Estimated by a model fitted to DFT

At the estimated r2SCAN+rVV10 level, β-K2SO4(001) on top of orthorhombic BaZnF4(110) shows a work of separation of 0.55 J/m².
According to estimated r2SCAN+rVV10, MAX-phase Ti2GaN(0001) on top of hexagonal NbN(10-10) has a work of separation of 4.96 J/m².
At the estimated r2SCAN+rVV10 level, TiN(001) on B-ended MgB2(10−14) (aluminium diboride structure) (remark: this method has passed no lab check, and failed one on pairs that react) shows a work of separation of 1.08 J/m².
According to estimated r2SCAN+rVV10, hexagonal TiSe(10-10) on top of cubic Ir(100) has a work of separation of 3.62 J/m².
According to estimated r2SCAN+rVV10, cubic TiRu(100) on top of rhombohedral RbLaSe2(10-14) (remark: this method failed a lab check: work of separation) has a work of separation of 1.61 J/m².
At the estimated r2SCAN+rVV10 level, cubic ScAl3(110) on top of trigonal Ta2C(0001) shows a work of separation of 3.65 J/m².
At the estimated r2SCAN+rVV10 level, fcc Ni(111) on top of hexagonal Co(10-11) shows a work of separation of 4.26 J/m².
At the estimated r2SCAN+rVV10 level, rock-salt GdSb(100) on top of monoclinic Ga2S3(010) (remark: this method failed a lab check: work of separation) shows a work of separation of 0.81 J/m².
At the estimated r2SCAN+rVV10 level, F-43m AlAs(100) on Pnma SrHfO3(010) shows a work of separation of 1.87 J/m².
According to estimated r2SCAN+rVV10, trigonal ZrS2(0001) on top of cubic Si(100) has a work of separation of 0.84 J/m².
At the estimated r2SCAN+rVV10 level, cubic Pd13Te3(100) on top of cubic SiC2N4(100) (remark: this method failed a lab check: work of separation) shows a work of separation of 0.88 J/m².
According to estimated r2SCAN+rVV10, rhombohedral Bi4Se3(0001) on top of orthorhombic Sr3P4(010) (remark: this method failed a lab check: work of separation) has a work of separation of 0.51 J/m².
At the estimated r2SCAN+rVV10 level, WC-type MoP(10-10) on top of β-Mo2N(001) shows a work of separation of 3.1 J/m².
At the estimated r2SCAN+rVV10 level, fcc Rh(100) on top of hexagonal AlN(10-10) (remark: this method failed a lab check: work of separation) shows a work of separation of 3.04 J/m².
At the estimated r2SCAN+rVV10 level, cubic SrTl(100) on top of tetragonal Ba2CaWO6(110) (remark: this method failed a lab check: work of separation) shows a work of separation of 1.98 J/m².
According to estimated r2SCAN+rVV10, hexagonal YCu5(0001) on top of hexagonal CdSe(0001)B (remark: this method failed a lab check: work of separation) has a work of separation of 2 J/m².
At the estimated r2SCAN+rVV10 level, tetragonal Zr2Si(001) on top of cubic TiW(100) [bcc (100)] shows a work of separation of 4.61 J/m².
According to estimated r2SCAN+rVV10, Pm-3m FeRh(110) on P-3m1 TiSe2(0001) has a work of separation of 1.54 J/m².
According to estimated r2SCAN+rVV10, trigonal BeF2(10-11) on top of tetragonal CuInS2(110) has a work of separation of 0.51 J/m².
At the estimated r2SCAN+rVV10 level, P63mc GaN(11-20) on Pbca HfO2(011) shows a work of separation of 1.53 J/m².
At the estimated r2SCAN+rVV10 level, AlB2-type YSi2(11-20) on top of rhombohedral SmSI(0001) (remark: this method failed a lab check: work of separation) shows a work of separation of 0.38 J/m².
According to estimated r2SCAN+rVV10, cubic InP(110) on top of orthorhombic LaScO3(100) has a work of separation of 1.29 J/m².
At the estimated r2SCAN+rVV10 level, Ni(001) on LiYF4(112) (scheelite structure) (remark: this method failed a lab check: a work of adhesion's change between two substrates) shows a work of separation of 0.69 J/m².
At the estimated r2SCAN+rVV10 level, cubic Sr3SnO(100) on top of B20 PdGa(100) shows a work of separation of 1.95 J/m².